Task: estimate the ML-DFT-r2SCAN result for BaB$_2$O$_6$ [Cmce].
Answer: strongest infrared line's intensity 1764 km/mol